Machine-learning estimates, not calculations

compound & theory & remark & result \\
\hline
cubic Pt(111)/cubic LaB6(111) stack & ML-r2SCAN+rVV10 & - & work of separation (WoS) 3.44 J m⁻² \\
tetragonal Sn(100)/hexagonal Co(10-11) stack & ML-r2SCAN+rVV10 & - & work of separation (WoS) 2.77 J m⁻² \\
tetragonal Pd4Se(001)/tetragonal TiAl3(001) stack & ML-r2SCAN+rVV10 & - & work of separation (WoS) 5 J m⁻² \\
Cmcm LaRh(010) on P21/c Co2Al9(001) & ML-r2SCAN+rVV10 & - & work of separation (WoS) 1.99 J m⁻² \\
hexagonal LaGa2(0001)/hexagonal NbN(10-10) stack & ML-r2SCAN+rVV10 & - & work of separation (WoS) 2.88 J m⁻² \\
tetragonal In(101)/hexagonal Zn(0001) stack & ML-r2SCAN+rVV10 & - & work of separation (WoS) 0.99 J m⁻² \\
cubic NdB6(111)/hexagonal NbN(10-10) stack & ML-r2SCAN+rVV10 & - & work of separation (WoS) 1.79 J m⁻² \\
cubic TaC(100)/orthorhombic TaB(010) stack & ML-r2SCAN+rVV10 & - & work of separation (WoS) 6.15 J m⁻² \\
orthorhombic Si2N2O(110)/monoclinic InTaO4(010) stack & ML-r2SCAN+rVV10 & - & work of separation (WoS) 2.68 J m⁻² \\
Li(110) on OsO2(110) (rutile structure) & ML-r2SCAN+rVV10 & this method has passed no lab check, and failed one on pairs that react & interfacial cleavage energy 2.75 J m⁻² \\
hexagonal SrIn2P2(10-10)/cubic KZnF3(110) stack & ML-r2SCAN+rVV10 & - & work of separation (WoS) 0.42 J m⁻² \\
hexagonal Nb3Se4(10-10)/cubic Pd3Sn(110) stack & ML-r2SCAN+rVV10 & - & work of separation (WoS) 1.82 J m⁻² \\
Pm-3m Ni3Ge(100) on Fd-3m Si(100) & ML-r2SCAN+rVV10 & this method failed a lab check: work of separation & work of separation (WoS) 3.99 J m⁻² \\
hexagonal MoP(10-10)/tetragonal NbP(001) stack & ML-r2SCAN+rVV10 & - & work of separation (WoS) 5.21 J m⁻² \\
tetragonal Ti2N(210)/tetragonal GeO2(110) stack & ML-r2SCAN+rVV10 & this method failed a lab check: work of separation & work of separation (WoS) 3.14 J m⁻² \\
tetragonal Mo5Si3(101)/rhombohedral Zr3O(10-11) stack & ML-r2SCAN+rVV10 & - & work of separation (WoS) 3.74 J m⁻² \\
Pm-3m LuPd(110) on P4/mmm FePt(101) & ML-r2SCAN+rVV10 & - & work of separation (WoS) 3.46 J m⁻² \\
Fm-3m TbAs(100) on P63/mmc Tc(0001) & ML-r2SCAN+rVV10 & - & work of separation (WoS) 2.49 J m⁻² \\
tetragonal MnPt(001)/cubic Pt(100) stack & ML-r2SCAN+rVV10 & - & work of separation (WoS) 6.03 J m⁻² \\
cubic ThRh3(100)/tetragonal MnPd(101) stack & ML-r2SCAN+rVV10 & - & work of separation (WoS) 4.07 J m⁻² \\
cubic Ni3Si(111)/cubic HfIr3(111) stack & ML-r2SCAN+rVV10 & - & work of separation (WoS) 4.62 J m⁻² \\
tetragonal Ni2B(110)/tetragonal YB4(100) stack & ML-r2SCAN+rVV10 & - & work of separation (WoS) 3.64 J m⁻² \\
orthorhombic RuB2(110)/cubic GaAs(100) stack & ML-r2SCAN+rVV10 & this method failed a lab check: work of separation & work of separation (WoS) 1.72 J m⁻² \\
Fm-3m Al(100) on Pm-3m TbZn(100) & ML-r2SCAN+rVV10 & - & work of separation (WoS) 2.51 J m⁻² \\
hexagonal ZrNi3(10-10)/cubic LuRh2(100) stack & ML-r2SCAN+rVV10 & - & work of separation (WoS) 3.83 J m⁻² \\
Ta(110) bonded to BaF2(111) & ML-r2SCAN+rVV10 & this method failed a lab check: a work of adhesion's change between two substrates & interfacial cleavage energy 0.79 J m⁻² \\
I4/mcm Pt3Ge(112) on P21/c LaTaO4(001) & ML-r2SCAN+rVV10 & this method failed a lab check: work of separation & work of separation (WoS) 1.27 J m⁻² \\
cubic Ir3Ge7(110)/tetragonal Ti3Ge(110) stack & ML-r2SCAN+rVV10 & - & work of separation (WoS) 2.89 J m⁻² \\
hexagonal AlTi4N3(0001)/trigonal Li2CeN2(0001) stack & ML-r2SCAN+rVV10 & this method failed a lab check: work of separation & work of separation (WoS) 0.96 J m⁻² \\
Fd-3m LaRh2(100) on Pm-3m MgAu(110) & ML-r2SCAN+rVV10 & - & work of separation (WoS) 2.53 J m⁻² \\
Sn(100) bonded to LaGaO3(100) & ML-r2SCAN+rVV10 & this method failed a lab check: a work of adhesion's change between two substrates & interfacial cleavage energy 0.8 J m⁻² \\
P-6m2 WN(0001) on P213 PtAl(100) & ML-r2SCAN+rVV10 & - & work of separation (WoS) 4.37 J m⁻² \\